Q: What does ML-r2SCAN+rVV10 with HSE06 band edges give for a film of cubic CdS (110) on rhombohedral RbLaO₂ (10-14)?
A: The valence band offset of CdS with respect to RbLaO₂ is -0.02 eV.

Task: estimate the ML-r2SCAN+rVV10 with HSE06 band edges result for P4/nmm NdOCl(001) on Pnnm InS(010) (remark: 4f levels left out).
Answer: valence band offset of NdOCl with respect to InS -1.37 eV

Task: estimate the ML-r2SCAN+rVV10 with HSE06 band edges result for P63/mmc WS2(0001) on F-43m SiC(111)B.
Answer: valence band offset of WS₂ with respect to SiC 0.11 eV

Task: estimate the ML-r2SCAN+rVV10 with HSE06 band edges result for a film of rhombohedral Ba₃W₂O₉ (11-23) on cubic Ge (110).
Answer: valence band offset of Ba₃W₂O₉ with respect to Ge -4.21 eV

Task: estimate the ML-r2SCAN+rVV10 with HSE06 band edges result for a film of ε-GaSe (0001) on rhombohedral Ba₃Nb₂O₈ (01-12).
Answer: valence band offset of GaSe with respect to Ba₃Nb₂O₈ 1.66 eV

Q: What does ML-r2SCAN+rVV10 with HSE06 band edges give for a film of trigonal Te (10-10) on tetragonal AgIn₅Se₈ (001)?
A: The valence band offset of Te with respect to AgIn₅Se₈ is 1.05 eV.

Q: What does ML-r2SCAN+rVV10 with HSE06 band edges give for a film of rhombohedral GeTe (11-20) on zinc-blende BeTe (110)?
A: The valence band offset of GeTe with respect to BeTe is 0.63 eV.

Q: What does ML-r2SCAN+rVV10 with HSE06 band edges give for C2/m MgV2O6(001) on P63/mmc WSe2(0001), fit 2?
A: The valence band offset of MgV₂O₆ with respect to WSe₂ is -2.77 eV.

Q: What does ML-r2SCAN+rVV10 with HSE06 band edges give for a film of tetragonal CuGaS₂ (110) on tetragonal InGaAs₂ (100) [zincblende (110)], lattice match 2?
A: The valence band offset of CuGaS₂ with respect to InGaAs₂ is -0.53 eV.

Task: estimate the ML-r2SCAN+rVV10 with HSE06 band edges result for a film of cubic Cu₃TaSe₄ (110) on cubic Si (111).
Answer: valence band offset of Cu₃TaSe₄ with respect to Si -0.85 eV

Q: What does ML-r2SCAN+rVV10 with HSE06 band edges give for Pnma LaYO3(100) on I-42d CuAlS2(101)?
A: The valence band offset of LaYO₃ with respect to CuAlS₂ is -2.16 eV.

Task: estimate the ML-r2SCAN+rVV10 with HSE06 band edges result for a film of orthorhombic SrZrO₃ (001) on orthorhombic CsPbBr₃ (010).
Answer: valence band offset of SrZrO₃ with respect to CsPbBr₃ -2.17 eV

Task: estimate the ML-r2SCAN+rVV10 with HSE06 band edges result for Fm-3m Na2S(111) on P3221 SiO2(10-10).
Answer: valence band offset of Na₂S with respect to SiO₂ 3.04 eV

Q: What does ML-r2SCAN+rVV10 with HSE06 band edges give for a film of rock-salt LiF (100) on cubic InP (110), lattice match 2?
A: The valence band offset of LiF with respect to InP is -4.71 eV.

Q: What does ML-r2SCAN+rVV10 with HSE06 band edges give for P63/mmc CuAlO2(10-10) on Pnma PbCl2(100)?
A: The valence band offset of CuAlO₂ with respect to PbCl₂ is 1.95 eV.

Task: estimate the ML-r2SCAN+rVV10 with HSE06 band edges result for P42/nmc HfO2(101) on P63/mmc Li3P(0001).
Answer: valence band offset of HfO₂ with respect to Li₃P -3.82 eV

Q: What does ML-r2SCAN+rVV10 with HSE06 band edges give for a film of rhombohedral GaF₃ (10-14) on cubic InP (110)?
A: The valence band offset of GaF₃ with respect to InP is -5.59 eV.

Task: estimate the ML-r2SCAN+rVV10 with HSE06 band edges result for a film of rhombohedral Al₂O₃ (11-23) on cubic Si (100).
Answer: valence band offset of Al₂O₃ with respect to Si -4.37 eV

Q: What does ML-r2SCAN+rVV10 with HSE06 band edges give for a film of γ-Li₃PO₄ (100) on trigonal La₂O₂Te (01-11)?
A: The valence band offset of Li₃PO₄ with respect to La₂O₂Te is -3.75 eV.

Task: estimate the ML-r2SCAN+rVV10 with HSE06 band edges result for a film of cubic CaS (100) on tetragonal AgTcO₄ (001).
Answer: valence band offset of CaS with respect to AgTcO₄ 1.61 eV

Task: estimate the ML-r2SCAN+rVV10 with HSE06 band edges result for a film of SiO₂ (001) [P4₁2₁2] on orthorhombic InBr (010).
Answer: valence band offset of SiO₂ with respect to InBr -4.23 eV

Q: What does ML-r2SCAN+rVV10 with HSE06 band edges give for a film of tetragonal Pb₂ZrTiO₆ (100) [perovskite (110)] on zinc-blende BeTe (110)?
A: The valence band offset of Pb₂ZrTiO₆ with respect to BeTe is -2.51 eV.

Q: What does ML-r2SCAN+rVV10 with HSE06 band edges give for Fm-3m SrF2(111) on P4/nmm LaOF(101)?
A: The valence band offset of SrF₂ with respect to LaOF is -2.92 eV.

Task: estimate the ML-r2SCAN+rVV10 with HSE06 band edges result for Fm-3m LuN(100) on P3221 SiO2(10-11), fit 2.
Answer: valence band offset of LuN with respect to SiO₂ 3.60 eV

Q: What does ML-r2SCAN+rVV10 with HSE06 band edges give for P6322 BaAl2O4(0001) on I-4 ZnIn2Te4(100)?
A: The valence band offset of BaAl₂O₄ with respect to ZnIn₂Te₄ is -1.23 eV.

Q: What does ML-r2SCAN+rVV10 with HSE06 band edges give for a film of orthorhombic CaB₂O₄ (001) on rhombohedral BaTiO₃ (11-20)?
A: The valence band offset of CaB₂O₄ with respect to BaTiO₃ is -0.21 eV.

Task: estimate the ML-r2SCAN+rVV10 with HSE06 band edges result for P63/mmc YCuO2(11-22) on Pnnm RuP2(101).
Answer: valence band offset of YCuO₂ with respect to RuP₂ -1.08 eV

Q: What does ML-r2SCAN+rVV10 with HSE06 band edges give for a film of cubic PbS (110) on half-Heusler TaRuSb (110)?
A: The valence band offset of PbS with respect to TaRuSb is -0.37 eV.

Task: estimate the ML-r2SCAN+rVV10 with HSE06 band edges result for a film of tetragonal CdSnP₂ (110) on hexagonal MoS₂ (0001).
Answer: valence band offset of CdSnP₂ with respect to MoS₂ 0.12 eV

Q: What does ML-r2SCAN+rVV10 with HSE06 band edges give for a film of rock-salt KF (100) on hexagonal ZnO (10-10), lattice match 3?
A: The valence band offset of KF with respect to ZnO is -3.10 eV.

Task: estimate the ML-r2SCAN+rVV10 with HSE06 band edges result for Pnnm Bi2O2S(021) on Fd-3m Ge(111).
Answer: valence band offset of Bi₂O₂S with respect to Ge -1.74 eV

Task: estimate the ML-r2SCAN+rVV10 with HSE06 band edges result for a film of cubic HfPdSn (110) on cubic GaN (100).
Answer: valence band offset of HfPdSn with respect to GaN 2.00 eV